Estimated by a model fitted to DFT

Formula; System; Functional; Binding energy (positive if they attract) (Nb_Hf(+1) + Fe_i(0) → Nb_Hf–Fe_i(+1)) [eV]
ferroelectric orthorhombic HfO2; nearest-neighbour pair of Nb occupying one Hf site and the Fe interstitial; ML-HSE06; 0.41